formula	space group	system	theory	ionization potential [eV]
NbN2H(010)	P2_12_12_1	from the bulk band edges	ML-DFT-HSE06	5.85
SrTe(110)	Fm-3m	from the bulk band edges	ML-r²SCAN+rVV10	4.74
TcGd3O7(111)	Amm2	from the bulk band edges	ML-DFT-HSE06	5.85
Li2GeS3(11-20)	P6_1	from the bulk band edges	ML-DFT-HSE06	6.73
YPSe3S(010)	P-1	from the bulk band edges	ML-r²SCAN+rVV10	6.25
C16H11OCl(100)	P1	from the bulk band edges	ML-DFT-HSE06	5.70
GdTiS3	Pnma	(102) surface, from the bulk band edges	ML-DFT-HSE06	5.53
VTiO4(110)	C2/m	from the bulk band edges	ML-r²SCAN+U	6.03
SiO2(210)	Fm-3m	from the bulk band edges	ML-DFT-r2SCAN	9.11
TiZr3Ba2O10(11-1)	Cc	from the bulk band edges	ML-DFT-r2SCAN	5.68
Cu3GeO4	C2/m	(100) surface, from the bulk band edges	ML-DFT-r2SCAN	5.12
Zn2SiSe4(100)	I-42m	from the bulk band edges	ML-DFT-HSE06	6.96
Ba2PdAs2O8(001)	C2/m	from the bulk band edges	ML-DFT-r2SCAN	5.64
CuYSrSe2S(011)	Cmcm	from the bulk band edges	ML-DFT-r2SCAN	5.51
C13H7Cl3O2(011)	P-1	from the bulk band edges	ML-DFT-r2SCAN	5.85
Cs2Pt(IO3)6	R-3	(21-31) surface, from the bulk band edges	ML-DFT-HSE06	7.26
Na3La2B3O9(010)	Amm2	from the bulk band edges	ML-DFT-r2SCAN	4.39
SrZnC2O6(10-14)	R-3	from the bulk band edges	ML-DFT-r2SCAN	6.48
Ti2NiO5(001)	Pmmn	from the bulk band edges	ML-DFT-r2SCAN	6.19
SrAs2O6(20-1)	C2/m	from the bulk band edges	ML-DFT-HSE06	9.01
C8H8CoCl4O2P2(010)	P2_1/c	from the bulk band edges	ML-r²SCAN+rVV10	5.90
ZnReO4Cl·2H2O(110)	Cmcm	from the bulk band edges	ML-DFT-HSE06	8.41
Ba4Te9Pt4S3(10-14)	R-3m	from the bulk band edges	ML-DFT-HSE06	4.81
TaSrK2O4F(102)	Pnma	from the bulk band edges	ML-DFT-HSE06	5.46